Estimates from a network trained on simulations for possibly hypothetical materials:

ML-PBEsol+U gives La5O7 (space group P21/c) a ν of the strongest IR band of 212 cm⁻¹. ML-r2SCAN and HSE06 predicts that Ag2MnSnS4 (space group I-4) has a ν of the strongest IR band of 313 cm⁻¹. ML-DFT (r2SCAN) gives ZnBeSiO4 (space group Cccm) a ν of the strongest IR band of 903 cm⁻¹. ML-PBEsol+U gives SrNi2O3 (space group Cmmm) a ν of the strongest IR band of 441 cm⁻¹. ML-DFT (r2SCAN) predicts that LiMn3TaO6 (space group R-3c) has a ν of the strongest IR band of 329 cm⁻¹. ML-DFT (r2SCAN) gives Li2SnO3 (space group C2/c) a ν of the strongest IR band of 314 cm⁻¹. ML-r2SCAN+U and HSE06 gives CuCd2F6 (space group P42/mnm) a ν of the strongest IR band of 392 cm⁻¹. ML-PBEsol+U gives Rb3IrO5 (space group Cmcm) a ν of the strongest IR band of 753 cm⁻¹. ML-r2SCAN+U and HSE06 predicts that CaLa2Lu2MnO10 (space group P-1) has a ν of the strongest IR band of 377 cm⁻¹. ML-DFT (r2SCAN) predicts that MnGeO4 (space group Pmc21) has a ν of the strongest IR band of 507 cm⁻¹. ML-r2SCAN+U and HSE06 gives Sr3Co2O4Cl2 (space group I4/mmm) a ν of the strongest IR band of 315 cm⁻¹. ML-r2SCAN+U and HSE06 gives Li2NiP2O7 (space group P-1) a ν of the strongest IR band of 1038 cm⁻¹.